Mg(0001) in contact with zinc blende-type SiC(110) by ML-r2SCAN+rVV10 with HSE06 band edges → electron Schottky barrier 0.55 eV
Mo₀.₆₇B₀.₃₃ amorphous alloy by ML-r2SCAN meta-GGA (remark: a learned potential made the glass) → density 8.90 g/cc
In(NH3)3Br3 (P21/m) by ML-r2SCAN+rVV10 → electron band mass 0.45 m₀
MgMn3N2I2 (Pbca), temperature: 300 by ML-r2SCAN+rVV10 → mean κ_lat at 300 K with no phonon–isotope scattering (r2SCAN phonon BTE) 1.21 W/(m·K)
bcc Ta(110)/cubic Ba₃SnO(100) interface, fit 2 by ML-r2SCAN+rVV10 (remark: this method failed a lab check) → work of separation W_sep 1.95 J/m²
O₇Ru₂Tb₂ pyrochlore by ML-PBEsol+U (remark: without LO-TO splitting) → highest-frequency Γ mode without LO–TO splitting 702 cm-1
Ge₂La (#63), (001) face by ML-r2SCAN meta-GGA → workfunction 3.53 eV
AlSb/Zn₀.₃₁₂₅Mg₀.₆₈₇₅Se heterostructure (substrate: InP(110)) by ML-HSE06 + spin-orbit coupling (remark: this method failed a lab check) → conduction band offset (second layer relative to the first layer) -0.16 eV
BaSr2V3Bi3O15 (P212121) by ML-r2SCAN meta-GGA → static relative permittivity 21.6
Li₃NO₃Se (#161), interchange of one N atom and one O atom, charge: 0 by ML-r2SCAN meta-GGA → swap energy ΔE_swap for two nearby atoms 2.68 eV
amorphous Sb81Mg19 oxide by an ML model of a learned potential → density 4.29 g/cc
a-HfSiZrOxNy (Hf:Si:Zr = 62:25:13, O:N = 61:39) by ML-r2SCAN+rVV10 (remark: a learned potential made the glass) → E_form -2.71 eV atom⁻¹
RuTi₂Zn₃ (#44) by ML-r2SCAN meta-GGA → bulk resistivity at room temperature 58 μΩ·cm
Sn solute in Al at 850 K by ML-r2SCAN meta-GGA → Gibbs energy of GB segregation -0.65 eV
Cu₁₀LuS₁₅Sb₄Zn₂ (#121), neutral Cu vacancy (V_Cu), Cu-rich conditions by ML-r2SCAN+rVV10 → formation enthalpy 0.38 eV
a-Ge₀.₁₆As₀.₃₉Te₀.₄₃S₀.₀₂ by ML-r2SCAN with HSE06's shift (remark: a learned potential made the glass; this method failed a lab check) → predicted optical band gap Eg from the Tauc plot 0.70 eV
Al₇Co₂Y₃ (#166) by ML-r2SCAN meta-GGA → Drude plasma energy ħΩ_p 2.77 eV
OTiY (#187) by ML-r2SCAN meta-GGA → shear modulus of elasticity 69 GPa
In₂MgSb (#225), (331) face by ML-r2SCAN+rVV10 → workfunction 4.04 eV
BaCaRu2Si2 (P4mm) by ML-r2SCAN meta-GGA → predicted electronic band gap 0.00 eV
Co₂P contact on AlN(101̄0) by ML-r2SCAN meta-GGA → interface energy 2.31 J/m²
AuBrO₃Se (#2) by ML-r2SCAN+rVV10 → bulk modulus B 23.8 GPa
Y₂(AgPO₃)₃·Ag₂O (#14), Mg substituting for Y (Mg_Y) by ML-DD-RSH-CAM (remark: further charges may be stable) → acceptor ionization energy (0/-) 0.73 eV
Bi₃O₆Sm (#205) by ML-r2SCAN meta-GGA → static relative permittivity 28.2